Surrogate-model predictions

α-gallium nitride, Cd(Ga)-Oᵢ associate by ML-estimated HSE06 (remark: shallow levels aren't counted) → (0/-1) thermodynamic transition level above the valence band edge 1.19 eV